These calculated values have been blurred a little, so none is exact.

Approximate r2SCAN meta-GGA puts the segregation energy E_seg from the GaAs interior for nitrogen substituted for arsenic or phosphorus at the interface between In0.5Ga0.5P and the GaAs(001) substrate (1.56×10¹⁴ cm⁻²) at -0.29 eV.
In the approximate r2SCAN meta-GGA description of Si in place of Al or Ga at the interface of AlN on GaN(0001) (0.71×10¹⁴ per cm²), the segregation energy E_seg from the GaN interior is 0.32 eV.
The approximate HSE06 hybrid DFT data give the segregation energy E_seg from the Si0.25Ge0.75 interior for Sn substituting for Ge or Si at the interface of Ge grown on Si0.25Ge0.75(001) (1.59×10¹⁴ cm⁻²) (remark: the alloy is an ordered stand-in) as about 0.0 eV.
For oxygen substituted for arsenic or phosphorus at the interface between In0.5Ga0.5P and the GaAs(001) substrate (1.56×10¹⁴ cm⁻²), the segregation energy E_seg from the In0.5Ga0.5P interior at the approximate r2SCAN meta-GGA level of theory is about -0.01 eV.
Using approximate r2SCAN meta-GGA, we find that the segregation energy E_seg from the GaAs interior for Na as an interstitial at the interface of GaAs on Ge(001) (0.78×10¹⁴ per cm²) is -0.1 eV.
For the segregation energy from bulk Si for interstitial Cl at the Si0.5Ge0.5/Si(001) interface (1.69×10¹⁴ cm⁻²) (remark: the alloy is an ordered stand-in), the approximate r2SCAN meta-GGA value is -0.1 eV.
If approximate HSE06 hybrid DFT is used for interstitial F at the Si0.5Ge0.5/Si(110) interface (1.19×10¹⁴ cm⁻²) (remark: the alloy is an ordered stand-in), the resulting segregation energy from bulk Si is -0.05 eV.
The approximate r2SCAN meta-GGA result for the segregation energy E_seg from the GaN interior of substitutional Sb on the N site at the In0.25Ga0.75N/GaN(0001) interface (2.85×10¹⁴ cm⁻²) is about -0.66 eV.
The entry for Bi in place of Ge at the interface of GaAs on Ge(001) (1.55×10¹⁴ per cm²) records the approximate r2SCAN meta-GGA segregation energy from bulk Ge as about -0.16 eV.
What does approximate r2SCAN meta-GGA give for the segregation energy E_seg from the Al0.25Ga0.75As interior of substitutional Te on the As site at the Al0.25Ga0.75As/GaAs(001) interface (0.78×10¹⁴ cm⁻²)? about 0.02 eV.
The short answer is that the approximate r2SCAN meta-GGA segregation energy E_seg from the Si0.5Ge0.5 interior for Na as an interstitial at the interface of Si0.5Ge0.5 on Si(111) (1.95×10¹⁴ per cm²) (remark: the alloy is an ordered stand-in) is -0.06 eV.
Based on approximate HSE06 hybrid DFT, the segregation energy from bulk Si for N in place of Ge or Si at the interface of Si0.75Ge0.25 on Si(001) (1.69×10¹⁴ per cm²) (remark: another sort of site lies lower; the alloy is an ordered stand-in; a nearly equal site gives another shift) is estimated at -0.16 eV.
When interstitial copper at the interface of germanium grown on (110)-oriented silicon (1.59×10¹⁴ cm⁻²) (remark: another sort of site lies lower) is treated with approximate r2SCAN meta-GGA, the segregation energy from bulk Si is about 0.1 eV.
